Estimates, from a fitted model

# ML-estimated electron effective mass [m_e]; ML-estimated band gap [electronvolts]; ML-estimated modulus of elasticity [GPa]; ML-estimated Vickers hardness [HV]
Mn$_{1.081}$Se$_{0.069}$In$_{1.7}$Pb$_{0.15}$O$_{4}$: 0.360, 2.9, 138, 655
CsCuH$_{3}$: 0.80, 3.5, 20.9, 149
SrCd5O6: 0.222, 2.6, 128, 487
Cd$_{1.15}$Fe$_{1.7}$Pb$_{0.135}$Ti$_{0.015}$O$_{4}$ (space group Fd$\bar{3}$m, cubic): 8.7, 2.0, 132, 723
Rb$_{0.95}$K$_{0.05}$I: 0.350, 5.8, 12.9, 9.8
Hg(GaO2)2: 0.235, 3.0, 130, 668
InGaCu$_{2}$O$_{5}$: 0.51, 2.4, 153, 753
BrO (space group Aea2): 1.24, 3.4, 13.9, 80
BaLu$_{2}$(SeO$_{3}$)$_{4}$: 2.05, 4.7, 57, 343
InGaNiO$_{4}$: 0.274, 2.9, 183, 942
RbTbAs$_{4}$S$_{12}$: 1.27, 2.2, 26.4, 144
Li$_{2}$(CrO$_{2}$)$_{3}$(P$_{2}$O$_{7}$)$_{2}$: 13.5, 2.1, 59, 469
NaSbCd: 0.155, 0.50, 34.0, 120
Zn$_{0.93}$Cd$_{0.07}$Se: 0.140, 2.6, 72, 139
Cd$_{1.45}$In$_{1.1}$Sn$_{0.414}$Ti$_{0.036}$O$_{4}$: 0.204, 3.0, 139, 666
bismuth selenochloride: 0.382, 1.5, 32.3, 81
Al$_{3}$AsSe$_{3}$: 0.416, 2.6, 64, 386